- orthorhombic Ba3Mn2O5 (space group Immm): ML-r2SCAN+U min(E_non-FM) − EFM -99 meV per magnetic atom